# Approximate values from a learned model for materials that may not exist (not simulated directly)

When Th₂MnSbPd₂O₁₂ (space group P2₁) is calculated with ML-DFT (r2SCAN), the phonon band centre is 357 cm⁻¹.
We ran ML-r2SCAN+U on NpInMoIO₇ (space group Imm2) and found that its phonon band centre is 324 cm⁻¹.
When the Rb-Au-Bi compound Rb₂AuBi (space group Cmcm) is calculated with ML-r2SCAN+rVV10, the phonon band centre is 67 cm⁻¹.
We ran ML-r2SCAN+U on CrThSbO6 (space group P42nm) and found that its phonon band centre is 370 cm⁻¹.
We ran ML-DFT (r2SCAN) on Si₃P₄ (space group P4̄3m) and found that its phonon band centre is 314 cm⁻¹.
We ran ML-DFT (r2SCAN) on the Y-Cu compound YCu₅ (space group P2₁/c) and found that its phonon band centre is 154 cm⁻¹.
We ran ML-r2SCAN+U on MgV(HfO3)2 (space group R-3) and found that its phonon band centre is 358 cm⁻¹.
We ran ML-DFT (r2SCAN) on lithium magnesium chromium fluoride (LiMg₄CrF₁₂) (space group P2₁2₁2) and found that its phonon band centre is 332 cm⁻¹.
We ran ML-r2SCAN+rVV10 on Ca₃Cu₂O₄Cl₂ (space group R3c) and found that its phonon band centre is 265 cm⁻¹.
When yttrium indium oxide (Y₅In₂O₁₂) (space group Pmn2₁) is calculated with ML-r2SCAN+U, the phonon band centre is 312 cm⁻¹.
We ran ML-DFT (r2SCAN) on RhP₂ (rhodium diphosphide) (space group P2₁/c) and found that its phonon band centre is 304 cm⁻¹.
We ran ML-r2SCAN+rVV10 on AuSbS₃ (space group Pnma) and found that its phonon band centre is 190 cm⁻¹.
When magnesium indium gallium sulfide (MgInGaS₄) (space group I4̄) is calculated with ML-DFT (r2SCAN), the phonon band centre is 222 cm⁻¹.
When Sr₅OSe₄ (space group I4) is calculated with ML-r2SCAN+rVV10, the phonon band centre is 134 cm⁻¹.
When Ba₃DyPtNbO₉ (space group C2/m) is calculated with ML-DFT (r2SCAN), the phonon band centre is 299 cm⁻¹.
When Mg3Bi3SbAs3 (space group Pnma) is calculated with ML-r2SCAN+rVV10, the phonon band centre is 137 cm⁻¹.
We ran ML-DFT (r2SCAN) on ordered Ba₀.₅Sr₀.₅MoO₄ (space group I4̄m2) and found that its phonon band centre is 345 cm⁻¹.
We ran ML-r2SCAN+rVV10 on lead tin selenide (PbSnSe₃) (space group Pnma) and found that its phonon band centre is 117 cm⁻¹.
When Co5SnS8 (space group R3m) is calculated with ML-DFT (r2SCAN), the phonon band centre is 254 cm⁻¹.
We ran ML-DFT (r2SCAN) on Ba₂Sn₃Sb₃PdPt (space group P2₁/m) and found that its phonon band centre is 100 cm⁻¹.
We ran ML-DFT (r2SCAN) on Sr4PbO6 (space group R-3c) and found that its phonon band centre is 242 cm⁻¹.
When Ba2CuSn2O7 (space group Amm2) is calculated with ML-DFT (r2SCAN), the phonon band centre is 297 cm⁻¹.
We ran ML-DFT (r2SCAN) on normal spinel manganese gallate and found that its phonon band centre is 363 cm⁻¹.
We ran ML-r2SCAN+rVV10 on antifluorite sodium oxide and found that its phonon band centre is 246 cm⁻¹.
When rhodium copper antimonide (RhCuSb₂) (space group P3̄m1) is calculated with ML-DFT (r2SCAN), the phonon band centre is 132 cm⁻¹.
When lanthanum bismuth oxide (LaBiO₃) (space group P6₃cm) is calculated with ML-DFT (r2SCAN), the phonon band centre is 257 cm⁻¹.
When InSbSe4 (space group P2/m) is calculated with ML-r2SCAN+rVV10, the phonon band centre is 130 cm⁻¹.
When ZrBe₂Ga₂SiN₆ (space group P1) is calculated with ML-DFT (r2SCAN), the phonon band centre is 498 cm⁻¹.
When MgSeO₄ (magnesium selenate) (space group Pmn2₁) is calculated with ML-DFT (r2SCAN), the phonon band centre is 421 cm⁻¹.
When Hf₂ScAg₅C₄O₁₆ (space group Pmmn) is calculated with ML-DFT (r2SCAN), the phonon band centre is 456 cm⁻¹.
When low-temperature tetragonal (LTT) Nd₂NiO₄ is calculated with ML-r2SCAN+U, the phonon band centre is 291 cm⁻¹.
We ran ML-DFT (r2SCAN) on LuTaTl3 (space group Pmn21) and found that its phonon band centre is 84 cm⁻¹.